# Neural-network predictions for possibly hypothetical materials

compound, space group, case, functional, result
CrAgMoS₂O₁₂, "P1̄, no. 2", -, ML-r2SCAN+U, shear elastic modulus 23.7 GPa
AlFeTeO₆(101̄2), "P3̄1c, no. 163", -, ML-r2SCAN+U, E_vac − E_VBM 7.13 eV
BaSb₂O₆(112̄0)/Cu₂CdGeSe₄(001) junction, -, -, ML-r2SCAN+rVV10 with HSE06 band edges, valence band discontinuity ΔEv (positive if higher in BaSb₂O₆) -3.41 eV
Li₂NbVS₄(0001), "P6̄m2, no. 187", from the bulk band edges, ML-r2SCAN+rVV10, E_vac − E_VBM 2.04 eV